Machine-learning estimates, not calculations

| Crystal | Theory | Remark | Result |
|---|---|---|---|
| P6/mmm NbAu2(11-20) on I4/mmm Ba4Sb2O(001) | surrogate r2SCAN+rVV10 | this method failed a lab check: work of separation | separation work 1.45 J/m2 |
| fluorite-type NiSi$_2$(111) deposited on trigonal CaIr$_2$P$_2$(0001) | surrogate r2SCAN+rVV10 | this method failed a lab check: work of separation | separation work 2.37 J/m2 |
| P-62m Pt2Ge(10-11) on I4/m Nb4N5(001) | surrogate r2SCAN+rVV10 | - | separation work 1.95 J/m2 |
| P63/mmc K3Sb(0001) on F-43m CdS(110) | surrogate r2SCAN+rVV10 | - | separation work 0.43 J/m2 |
| tetragonal TaMoN(001) deposited on tetragonal Ti$_5$Se$_4$(110) | surrogate r2SCAN+rVV10 | - | separation work 1.15 J/m2 |
| Fd-3m SrPd2(111) on I4/m Nb5Te4(110) | surrogate r2SCAN+rVV10 | - | separation work 1.3 J/m2 |
| cubic AcH$_2$(111) deposited on tetragonal FePt(001) | surrogate r2SCAN+rVV10 | - | separation work 2.22 J/m2 |
| β-W(111) deposited on orthorhombic Cu$_2$GeTe$_3$(101) | surrogate r2SCAN+rVV10 | - | separation work 3.65 J/m2 |
| Pm-3m NbO(100) on P63/mmc SrAgP(10-10) | surrogate r2SCAN+rVV10 | this method failed a lab check: work of separation | separation work 1.44 J/m2 |
| cubic ZrB$_{12}$(100) deposited on rhombohedral LaCuO$_3$(01$\bar{1}$2) | surrogate r2SCAN+rVV10 | - | separation work 5.87 J/m2 |
| hexagonal WS$_2$(0001) deposited on perovskite YScO$_3$(110) | surrogate r2SCAN+rVV10 | - | separation work 0.35 J/m2 |
| bcc Ta(110) deposited on monoclinic Gd$_3$BiO$_3$(20$\bar{1}$) | surrogate r2SCAN+rVV10 | this method failed a lab check: work of separation | separation work 2.87 J/m2 |
| rhombohedral PdCoO$_2$(0001) deposited on trigonal MgBe$_2$N$_2$(10$\bar{1}$1) | surrogate r2SCAN+rVV10 | this method failed a lab check: work of separation | separation work 2.52 J/m2 |
| trigonal SrZn$_2$As$_2$(10$\bar{1}$1) deposited on orthorhombic InPO$_4$(010) | surrogate r2SCAN+rVV10 | - | separation work 0.73 J/m2 |
| Im-3m Li(110) on Cmcm TiSi2(010) | surrogate r2SCAN+rVV10 | - | separation work 2.4 J/m2 |
| Cmc21 Rb2Se3(010) on I-42d ZnGeAs2(100) | surrogate r2SCAN+rVV10 | - | separation work 0.57 J/m2 |
| P-3m1 CaMg2As2(10-11) on R-3m Sr2NI(10-14) | surrogate r2SCAN+rVV10 | - | separation work 0.83 J/m2 |
| rhombohedral Bi(0001) deposited on hexagonal WN(0001) | surrogate r2SCAN+rVV10 | - | separation work 1.49 J/m2 |
| orthorhombic Cr$_3$C$_2$(101) deposited on cubic NiAl(110) | surrogate r2SCAN+rVV10 | - | separation work 3.81 J/m2 |
| orthorhombic NiGe(101) deposited on β′-NbRu(111) | surrogate r2SCAN+rVV10 | - | separation work 4.05 J/m2 |
| CaCu5-type ThIr$_5$(10$\bar{1}$0) deposited on loellingite FeAs$_2$(001) | surrogate r2SCAN+rVV10 | this method failed a lab check: work of separation | separation work 3.38 J/m2 |
| P4/mmm TaRu(111) on R-3m NaScO2(10-14) | surrogate r2SCAN+rVV10 | this method failed a lab check: work of separation | separation work 1.4 J/m2 |
| Fm-3m LuS(100) on P63/mmc Nb2AlC(0001) | surrogate r2SCAN+rVV10 | - | separation work 2.59 J/m2 |
| Cmcm TaB(001) on F-43m BP(111)B | surrogate r2SCAN+rVV10 | this method failed a lab check: work of separation | separation work 3.18 J/m2 |
| Ni(001) on polar orthorhombic hafnia-type HfO$_2$(100) | surrogate r2SCAN+rVV10 | this method failed a lab check: a work of adhesion's change between two substrates | ideal work of separation (W$_{sep}$) 1.79 J/m2 |
| Ag(001) on CdF$_2$(110) | surrogate r2SCAN+rVV10 | this method failed a lab check: a work of adhesion's change between two substrates | ideal work of separation (W$_{sep}$) 0.93 J/m2 |
| tetragonal Ti$_5$Te$_4$(110) deposited on trigonal PtS$_2$(0001) | surrogate r2SCAN+rVV10 | this method failed a lab check: work of separation | separation work 0.53 J/m2 |
| trigonal CaZn$_2$As$_2$(10$\bar{1}$1) deposited on chalcopyrite-type CuPN$_2$(110) | surrogate r2SCAN+rVV10 | - | separation work 0.91 J/m2 |
| α2-Ti$_3$Al(10$\bar{1}$0) deposited on orthorhombic Ag$_3$Sn(021) | surrogate r2SCAN+rVV10 | - | separation work 3.04 J/m2 |
| C15 ScNi$_2$(111) deposited on trigonal GeO$_2$(10$\bar{1}$1) | surrogate r2SCAN+rVV10 | this method failed a lab check: work of separation | separation work 3.2 J/m2 |
| P41212 Ti5Si4(100) on Pn-3m Cu2O(110) | surrogate r2SCAN+rVV10 | this method failed a lab check: work of separation | separation work 3.41 J/m2 |
| Li(110) on WC-terminated W$_2$C(110) | surrogate r2SCAN+rVV10 | this method has passed no lab check, and failed one on pairs that react | ideal work of separation (W$_{sep}$) 2.72 J/m2 |